Cu3NbS4 in P-43m, no. 215, H_{i} defect / ML-r2SCAN with HSE06 band edges (remark: further charges may be stable) / ε(−/0) − E_v 2.01 eV
La4MgN10Si2Y2Zn in P-1, no. 2, V_{Y} defect / ML-HSE06 (remark: further charges may be stable) / ε(0/+) − E_v 0.69 eV
Zr8Co12Mo3W in I222, (010) surface / ML-r2SCAN / work function φ 3.94 eV
amorphous Ge6Sb66Te28 / ML-r2SCAN (remark: a learned potential made the glass) / low-frequency dielectric constant 41.8
amorphous Ge31As47Sb22 / ML-r2SCAN+D3 (remark: a learned potential made the glass) / ΔE_f 0.01 eV atom⁻¹
GaSb3Se6 in Cmc2_1, no. 36 / ML-r2SCAN+rVV10 / electron effective mass m* 0.49 m_e
(0 1 0)-oriented Ca3In2O6 surface in Pc, no. 7 / ML-r2SCAN / ionization potential 5.57 eV
yttrium scandate/KTaxNb1−xO3 (x = 0.25) grown on BaZr0.5Sn0.5O3(001) / an ML model of a dielectric-dependent hybrid + spin-orbit coupling (remark: this method failed a lab check) / valence band offset E_v(YScO3) − E_v(KTa0.25Nb0.75O3) -0.25 eV
CdHgMg2S4 in I-42m, no. 121, In_{Cd} defect / ML-HSE06 (remark: further charges may be stable) / ε(0/+) − E_v 2.57 eV
amorphous Si64C24O12 (ρ = 2.331 g/cm³) / ML-r2SCAN+rVV10 (remark: a learned potential made the glass) / energy of formation -0.21 eV atom⁻¹
La2Sn5/gallium nitride (0001) Schottky junction / ML-r2SCAN with HSE06 band edges (remark: this method failed a lab check) / electron Schottky barrier 0.91 eV
ML MoSi2N4/nickel (111) interface / ML-r2SCAN+rVV10 with HSE06 band edges (remark: this method failed a lab check) / electron Schottky barrier 0.23 eV